{"formula": "triclinic BaRa2SrSi2S8", "sg": "No. 1", "xc": "ML-r2SCAN+rVV10", "mean κ_lat at 300 K with no phonon–isotope scattering (r2SCAN phonon BTE) [W/m·K]": 0.58}
{"formula": "orthorhombic Ga3CrO6", "sg": "No. 38", "case": "at 300 K", "xc": "ML-r2SCAN+U", "isotopically pure κph [W/m·K]": 17.4}
{"formula": "orthorhombic CaAlH5 (calcium aluminum pentahydride)", "sg": "No. 20", "xc": "ML-r2SCAN+rVV10", "mean κ_lat at 300 K with no phonon–isotope scattering (r2SCAN phonon BTE) [W/m·K]": 7.7}
{"formula": "monoclinic AcSiS3", "sg": "No. 14", "xc": "ML-r2SCAN+rVV10", "mean κ_lat at 300 K with no phonon–isotope scattering (r2SCAN phonon BTE) [W/m·K]": 1.54}
{"formula": "Ga2SiS", "sg": "I-42d", "case": "temperature: 300", "xc": "ML-r2SCAN", "mean κ_lat at 300 K with no phonon–isotope scattering (r2SCAN phonon BTE) [W/m·K]": 13.1}
{"formula": "orthorhombic ordered Zn0.75Cd0.25O", "sg": "No. 31", "case": "at 300 K", "xc": "ML-r2SCAN", "isotopically pure κph [W/m·K]": 14.3}
{"formula": "triclinic Fe2OsAl2Ge3", "sg": "No. 2", "case": "temperature: 300", "xc": "ML-r2SCAN", "mean κ_lat at 300 K with no phonon–isotope scattering (r2SCAN phonon BTE) [W/m·K]": 3.07}
{"formula": "cubic Pa3Rh3Sb4", "sg": "No. 220", "case": "at 300 K", "xc": "ML-r2SCAN", "isotopically pure κph [W/m·K]": 2.78}
{"formula": "Ni2TiSnO6", "sg": "R3", "case": "at 300 K", "xc": "ML-r2SCAN", "isotopically pure κph [W/m·K]": 11.6}
{"formula": "rhombohedral HfTh2Te4Se2", "sg": "No. 148", "case": "at 300 K", "xc": "ML-r2SCAN", "isotopically pure κph [W/m·K]": 2.05}
{"formula": "monoclinic KGaF4 (potassium tetrafluorogallate)", "sg": "No. 11", "xc": "ML-r2SCAN", "mean κ_lat at 300 K with no phonon–isotope scattering (r2SCAN phonon BTE) [W/m·K]": 1.89}
{"formula": "tetragonal CsTlIn2Se4", "sg": "No. 97", "case": "temperature: 300", "xc": "ML-r2SCAN+rVV10", "mean κ_lat at 300 K with no phonon–isotope scattering (r2SCAN phonon BTE) [W/m·K]": 0.60}
{"formula": "orthorhombic InAgSe2", "sg": "No. 19", "case": "at 300 K", "xc": "ML-r2SCAN", "isotopically pure κph [W/m·K]": 0.55}
{"formula": "Nd2O3", "sg": "P-3m1", "case": "at 300 K", "xc": "ML-r2SCAN", "isotopically pure κph [W/m·K]": 5.6}
{"formula": "triclinic Li3FeGe2Rh2O12", "sg": "No. 2", "case": "at 300 K", "xc": "ML-r2SCAN+U", "isotopically pure κph [W/m·K]": 5.6}
{"formula": "VOF3", "sg": "Pc", "case": "at 300 K", "xc": "ML-r2SCAN+rVV10", "isotopically pure κph [W/m·K]": 1.53}